Properties predicted by machine learning for possibly hypothetical materials (not calculations):

LiGdPdSn (space group F-43m) was studied in ML-r²SCAN shifted to the HSE06 gap, where its refractive index at 589 nm equals 3.92.
Within ML-r²SCAN shifted to the HSE06 gap, K$_2$Si(BrO$_3$)$_6$ (space group R$\bar{3}$) is found to have a refractive index at 589 nm of 1.86.
trigonal Cs2ThF6 (space group P-31m) was studied in ML-r²SCAN shifted to the HSE06 gap, where its refractive index at 589 nm equals 1.49.
Within ML-r²SCAN+rVV10 shifted to the HSE06 gap, Mg2Ga2Te2Se3 (space group P-3m1) is found to have a refractive index at 589 nm of 2.99.
KAlBr4 (space group P2/c) was studied in ML-r²SCAN shifted to the HSE06 gap+SOC, where its refractive index at 589 nm equals 1.74.
Within ML-r²SCAN shifted to the HSE06 gap, rhombohedral Cs12Na18U5S30 (cesium sodium uranium sulfide) (space group No. 148) is found to have a refractive index at 589 nm of 2.24.
Within ML-r²SCAN+U shifted to the HSE06 gap, TiBr$_2$F (space group Immm) is found to have a refractive index at 589 nm of 2.07.
K3TaTe2Se2 (space group Fmm2) was studied in ML-r²SCAN+rVV10 shifted to the HSE06 gap, where its refractive index at 589 nm equals 2.58.
Within ML-r²SCAN+U+rVV10 shifted to the HSE06 gap, Zr$_7$V$_2$NiPd$_7$I$_{42}$Cl$_6$ (space group P2$_1$/m) is found to have a refractive index at 589 nm of 2.62.
KNaTiAs2 (space group Ibam) was studied in ML-r²SCAN+rVV10 shifted to the HSE06 gap, where its refractive index at 589 nm equals 2.97.
Rb3BiAm2Se6 (space group C2/m) was studied in ML-r²SCAN shifted to the HSE06 gap+SOC, where its refractive index at 589 nm equals 2.65.
Within ML-r²SCAN shifted to the HSE06 gap+SOC, Y$_3$InO$_6$ (space group R3m) is found to have a refractive index at 589 nm of 1.98.
ordered Ba$_{0.8}$Ca$_{0.2}$F$_2$ (space group I4/m) was studied in ML-r²SCAN shifted to the HSE06 gap, where its refractive index at 589 nm equals 1.51.
Within ML-r²SCAN+U shifted to the HSE06 gap, KVFeAs$_2$O$_8$F$_2$ (space group P$\bar{1}$) is found to have a refractive index at 589 nm of 1.95.
Within ML-r²SCAN+rVV10 shifted to the HSE06 gap, (NH4)2WO4 (space group C2/m) is found to have a refractive index at 589 nm of 1.76.
Cu3Zn3Te2O12 (space group I213) was studied in ML-r²SCAN shifted to the HSE06 gap, where its refractive index at 589 nm equals 2.06.